formula & method & remark & result \\
\hline
Ba0.5Sr0.5HfO3/Sr0.5Pb0.5HfO3 on SrSnO3(001) & an ML model of a dielectric-dependent hybrid + SOC & this method failed a lab check & valence-band edge of Ba0.5Sr0.5HfO3 above that of Sr0.5Pb0.5HfO3 -1.21 eV \\
AgNbO3/BaxPb1−xSnO3 (x = 0.5) heterostructure, coherently strained to (001)-oriented BiInO3 & an ML model of a dielectric-dependent hybrid + SOC & this method failed a lab check & valence-band edge of AgNbO3 above that of Ba0.5Pb0.5SnO3 0.74 eV \\
β-Al1.25In0.25Ga0.5O3/β-Al0.75In0.25GaO3 on β-Al1.25Ga0.75O3(010) & an ML model of a dielectric-dependent hybrid + SOC & this method failed a lab check & valence-band edge of β-Al1.25In0.25Ga0.5O3 above that of β-Al0.75In0.25GaO3 -0.18 eV \\
SrTiO3/BiGaO3 on SrTiO3(001) & an ML model of a dielectric-dependent hybrid + SOC & this method failed a lab check & valence-band edge of SrTiO3 above that of BiGaO3 -0.71 eV \\
LaScO3/YxBi1−xScO3 (x = 0.5) heterostructure, coherently strained to (001)-oriented PrScO3 & an ML model of a dielectric-dependent hybrid + SOC & this method failed a lab check & valence-band edge of LaScO3 above that of Y0.5Bi0.5ScO3 -0.90 eV \\
La0.5Bi0.5Al0.5Sc0.5O3/YxBi1−xGaO3 (x = 0.5) heterostructure, coherently strained to (001)-oriented La0.5Bi0.5ScO3 & an ML model of a dielectric-dependent hybrid + SOC & this method failed a lab check & valence-band edge of La0.5Bi0.5Al0.5Sc0.5O3 above that of Y0.5Bi0.5GaO3 -0.38 eV \\
SrHfO3/KNbO3 heterostructure, coherently strained to (001)-oriented SrTiO3 & an ML model of a dielectric-dependent hybrid + SOC & this method failed a lab check & valence-band edge of SrHfO3 above that of KNbO3 -0.25 eV \\
LaAlxLu1−xO3 (x = 0.75)/SrSnO3 heterostructure, coherently strained to (001)-oriented PrScO3 & an ML model of a dielectric-dependent hybrid + SOC & this method failed a lab check & valence-band edge of LaAl0.75Lu0.25O3 above that of SrSnO3 0.91 eV \\
PbTiO3/Sr0.5Pb0.5Hf0.75Sn0.25O3 on SrSnO3(001) & an ML model of a dielectric-dependent hybrid + SOC & this method failed a lab check & valence-band edge of PbTiO3 above that of Sr0.5Pb0.5Hf0.75Sn0.25O3 0.35 eV \\
PbSnO3/CaSnO3 heterostructure, coherently strained to (001)-oriented KTa0.75Nb0.25O3 & an ML model of a dielectric-dependent hybrid + SOC & this method failed a lab check & valence-band edge of PbSnO3 above that of CaSnO3 1.24 eV \\
LaxBi1−xAlO3 (x = 0.5)/K0.5Ag0.5Ta0.5Nb0.5O3 heterostructure, coherently strained to (001)-oriented SrTiO3 & an ML model of a dielectric-dependent hybrid + SOC & this method failed a lab check & valence-band edge of La0.5Bi0.5AlO3 above that of K0.5Ag0.5Ta0.5Nb0.5O3 -0.14 eV \\
β-Al0.75Ga1.25O3/β-Lu2O3 on β-Al1.5Ga0.5O3(010) & an ML model of a dielectric-dependent hybrid + SOC & this method failed a lab check & valence-band edge of β-Al0.75Ga1.25O3 above that of β-Lu2O3 -0.65 eV \\
CaSnO3/BaxPb1−xZrO3 (x = 0.5) heterostructure, coherently strained to (001)-oriented YInO3 & an ML model of a dielectric-dependent hybrid + SOC & this method failed a lab check & valence-band edge of CaSnO3 above that of Ba0.5Pb0.5ZrO3 -1.34 eV \\
SrSnO3/KTaxNb1−xO3 (x = 0.75) heterostructure, coherently strained to (001)-oriented LaScO3 & an ML model of a dielectric-dependent hybrid + SOC & this method failed a lab check & valence-band edge of SrSnO3 above that of KTa0.75Nb0.25O3 -0.56 eV \\
KTaO3/KTaxNb1−xO3 (x = 0.25) heterostructure, coherently strained to (001)-oriented SrHfO3 & an ML model of a dielectric-dependent hybrid + SOC & this method failed a lab check & valence-band edge of KTaO3 above that of KTa0.25Nb0.75O3 -0.14 eV \\
β-Al0.25Ga1.75O3/β-Al0.75In0.5Ga0.75O3 on β-AlGaO3(010) & an ML model of a dielectric-dependent hybrid + SOC & this method failed a lab check & valence-band edge of β-Al0.25Ga1.75O3 above that of β-Al0.75In0.5Ga0.75O3 -0.08 eV \\